# ML estimates for possibly hypothetical materials (not simulated directly)

Within ML-DFT (r2SCAN), CrSnO2 in R-3m is found to have a single-crystal elastic constant C44 of 35.6 GPa.
Ra10(PO4)6S in P-3 was studied in ML-DFT (r2SCAN), where its single-crystal elastic constant C44 equals 28.7 GPa.
Mg2Zr3InGa6 in I4 was studied in ML-DFT (r2SCAN), where its single-crystal elastic constant C44 equals 58.6 GPa.
Within ML-r²SCAN+rVV10, BaAgBi2 in Cmcm is found to have a single-crystal elastic constant C44 of 18.1 GPa.
Within ML-DFT (r2SCAN), Ti3Ge2Pt in Fmm2 is found to have a single-crystal elastic constant C44 of 69.3 GPa.
Within ML-DFT (r2SCAN), NbTi2Si in Cmcm is found to have a single-crystal elastic constant C44 of 87.9 GPa.
Mn3Au3Ge8 in C2/m was studied in ML-DFT (r2SCAN), where its single-crystal elastic constant C44 equals 35.3 GPa.
Within ML-DFT (r2SCAN), beta-SrGe(PO4)2 is found to have a single-crystal elastic constant C44 of 59.9 GPa.